formula  functional  remark  work of separation [J/m²]
SrSn₂As₂(0001) [R3̄m] deposited on NiO(100) [Fm3̄m]  ML-r²SCAN+rVV10  this method failed a lab check  0.63
P63mc PbI2(0001) [4H polytype] on P21/c La2Si2O7(001)  ML-r²SCAN+rVV10  this method failed a lab check  0.27